Estimated by a model fitted to DFT

cubic indium oxide, Zr dopant on an In site adjacent to a S dopant on an O site (ZrIn–SO) by surrogate HSE06 (remark: shallow levels aren't counted) => transition level (+1/+3) below E_c 1.34 eV
IGZO (InGaZnO₄) (space group P2/m), Zn on the In site adjacent to a Ge dopant on a Zn site (ZnIn–GeZn), compositionally ordered alloy by estimated HSE06 (remark: shallow levels aren't counted) => double donor level (+1/+2) below E_c 2.95 eV